Predictions of a model fitted to DFT for materials that may not exist.

Calculations on LaPdSbO in P4/nmm with ML-r2SCAN yield a shear wave velocity of 2.06 km/s.
Calculations on Ba2GaAsO6 in P21/c with ML-r2SCAN yield a shear wave velocity of 3.37 km/s.
Calculations on Ba8Y3Ti4O18 in Pm-3m with ML-r2SCAN yield a shear wave velocity of 3.19 km/s.
With ML-r2SCAN, we obtain for BaPt2Sn2 in P21/m a shear wave velocity of 1.52 km/s.
With ML-r2SCAN, we obtain for SmCuP2 in I4/mmm a shear wave velocity of 3.10 km/s.
Calculations on SrAu2GeSi in I4mm with ML-r2SCAN yield a shear wave velocity of 1.99 km/s.
Calculations on Sc4MnVPd20Au2 in P-4m2 with ML-r2SCAN yield a shear wave velocity of 2.26 km/s.
With ML-r2SCAN, we obtain for Lu2ZnRh3 in P-6m2 a shear wave velocity of 2.07 km/s.
Calculations on CoCu5 in Cmmm with ML-r2SCAN yield a shear wave velocity of 2.62 km/s.
With ML-r2SCAN, we obtain for Ca3Dy4 in I4/mmm a shear wave velocity of 1.79 km/s.
Calculations on RaAs2O6 in P-31m with ML-r2SCAN yield a shear wave velocity of 3.04 km/s.
Calculations on Mo5Si2 in P2 with ML-r2SCAN yield a shear wave velocity of 3.83 km/s.